| Crystal | Symmetry | Case | Theory | Remark | Result |
|---|---|---|---|---|---|
| In0.6875Al0.3125P/In0.6875Ga0.3125As on AlAs0.1875Sb0.8125(001) | - | - | ML-HSE06+SOC | this method failed a lab check | hole barrier from In0.6875Al0.3125P into In0.6875Ga0.3125As -0.4 eV |
| Zr4AlPN2 | P-6m2, hexagonal | - | ML-r²SCAN | - | ΔHf -1.4 eV/atom |
| MgRh4Zn2Sb | P3, trigonal | - | ML-r²SCAN | - | bulk elastic modulus 171 GPa |
| Co2Ni6Cu3 | R-3m, rhombohedral | - | ML-r²SCAN | - | plasma frequency 6.3 eV |
| Ba3As2S6 | C2/c, monoclinic | - | ML-r2SCAN, without spin-orbit coupling, averaged at 300 K, over all directions | - | average hole effective mass 2.0 mₑ |
| BaSr7Ti16Ga12Ge4 | P-4m2 | - | ML-r²SCAN | - | plasma frequency 1.6 eV |
| Fr4MgBr3 | P4/mmm | (104) surface | ML-RPBE | - | RPBE adsorption energy of H -0.1 eV |
| cubic scandium fluoride (110)/trigonal magnesium bromide (0001) heterojunction | - | - | ML-r2SCAN+rVV10 with HSE06 band edges | - | hole barrier from ScF3 into MgBr2 -4.3 eV |
| Ge46Sb11Te43 glass (at.%) | - | - | ML-r2SCAN+rVV10 | a learned potential made the glass | mass per unit volume 5.6 g/cc |
| YMo3B7 | Pnma | - | ML-r²SCAN | - | predicted band gap 0.0 eV |
| (021)-oriented Sc2Mo3O12 surface | C2/c, monoclinic | - | ML-r²SCAN | - | surface energy σ 0.5 J m⁻² |
| amorphous Sr64Hf36 oxide | - | - | ML-r2SCAN with HSE06's shift | a learned potential made the glass; this method failed a lab check | predicted Tauc gap 4.9 eV |
| ZnInAlTe4 | I-4 | - | ML-r²SCAN | - | isotopically pure average lattice thermal conductivity at 300 K (r2SCAN, BTE) 5 W/(m K) |
| La6In4As3Pt3Rh9 | P3 | - | ML-r²SCAN | without LO-TO splitting | highest phonon wavenumber at q = 0 (without LO–TO splitting) 233 cm⁻¹ |
| BL Si2CoTe4 | - | - | ML-r2SCAN+rVV10 | this method failed a lab check | interlayer separation energy 0.30 J m⁻² |
| LiPO2·H2O | P21/c, monoclinic | - | ML-r2SCAN+rVV10 | without LO-TO splitting | highest phonon wavenumber at q = 0 (without LO–TO splitting) 3286 cm⁻¹ |
| YSnB9H23N5 | C2/c | (100) surface | ML-r2SCAN+rVV10 | - | VBM depth below vacuum 5.6 eV |
| Ge22Si12Sb4Te62 glass (at.%) | - | - | an ML model of a learned potential | - | density (d) 5.0 g/cc |
| Fe | Fm-3m, cubic | dilute Ga solute | ML-r²SCAN | - | enthalpy of dissolution of the solute from its elemental form -0.4 eV |
| BaxPb1−xSnO3 (x = 0.5)/BaxSr1−xHfO3 (x = 0.5) heterostructure on a (001) SrHfO3 substrate | - | - | an ML model of a dielectric-dependent hybrid+SOC | this method failed a lab check | electron barrier from Ba0.5Pb0.5SnO3 into Ba0.5Sr0.5HfO3 2.6 eV |
| Al(001) on MgGa2O4(001) (spinel structure) | - | - | ML-r2SCAN+rVV10 with HSE06 band edges | - | Schottky barrier Φn 0.7 eV |
| SrGa2As2 | P2/m, monoclinic | point defect Sn(As) | ML-HSE | further charges may be stable | trap level Et − Ev (1+/0) 0.0 eV |
| AgNbSiS4 | Pnma, orthorhombic | - | ML-r2SCAN+rVV10 | - | me* 1.0 mₑ |
| Bi2TiO5 | Pnnm, orthorhombic | - | ML-r²SCAN | - | εs 34 |
| (02-21)-oriented ZnSnTe2 surface | R3m, rhombohedral | - | ML-r2SCAN+rVV10 | - | surface energy σ 0.4 J m⁻² |
| (10-14)-oriented InAlSi2S6 surface | R3, rhombohedral | - | ML-r²SCAN | - | surface energy σ 0.3 J m⁻² |
| LiAgSeF6 | P-31c, trigonal | - | ML-r2SCAN+rVV10 | - | me* 1.4 mₑ |
| K2BaGd2O5 | R3m | - | ML-r²SCAN | without LO-TO splitting | highest phonon wavenumber at q = 0 (without LO–TO splitting) 513 cm⁻¹ |
| (0001)-oriented W3Se2S4 surface | P-3m1, trigonal | - | ML-r²SCAN | - | VBM depth below vacuum 5.5 eV |
| 12H AlON polytypoid (Al6O3N4) | P63/mmc, hexagonal | - | ML-HSE | - | ε∞ 3.6 |
| Sc3GaN4 | P2/m, monoclinic | point defect V(N) (q = 0), N-rich limit | ML-r²SCAN | - | E_form 2.2 eV |
| Bi8Sb | P-3m1, trigonal | - | ML-r2SCAN+rVV10 | - | ΔHf 0.0 eV/atom |